Machine-learning estimates, not calculations

Task: estimate the ML-HSE06 result for Cl at an interstitial site immediately neighbouring C substituting for O in cuprite Cu2O (remark: shallow levels aren't counted).
Answer: transition level above valence band (0/-1) 1.23 eV

Task: estimate the estimated HSE06 result for the K_i-Ni_i complex in HfO2 (space group Pca21) (remark: shallow levels aren't counted).
Answer: thermodynamic +5/+4 level above the valence band 0.76 eV

Q: What does ML-HSE06 give for the Bi_Si substitutional defect adjacent to interstitial Mn in silicon?
A: The equilibrium binding energy at the conduction band's bottom is 0.44 eV.

Q: What does ML-estimated HSE06 give for Ge on C's site next to interstitial F in diamond (remark: shallow levels aren't counted)?
A: The transition level above valence band (0/-1) is 0.68 eV.

Task: estimate the ML-HSE06 result for the first-neighbour pair formed by substitutional F on the Ge site and substitutional Zr on the Ge site in diamond-cubic Ge (space group Fd-3m) (remark: shallow levels aren't counted).
Answer: ε(0/-1) above the valence band maximum 0.48 eV

Q: What does surrogate r2SCAN give for the +1 state of interstitially diffusing Mo in garnet Y3Al5O12?
A: The kinetic barrier to long-range diffusion is 1 eV.

Task: estimate the estimated r2SCAN result for Se migration by the interstitial mechanism in Y2O3 (space group Ia-3) (bixbyite, charge +2).
Answer: rate-limiting migration barrier 1.64 eV

Q: What does ML-estimated HSE06 give for Zn occupying one B site as a nearest neighbour of one F atom in an interstitial position in cubic BN?
A: The binding energy (positive if they attract) (Zn_B(-1) + F_i(+1) → Zn_B–F_i(0)) is 1.62 eV.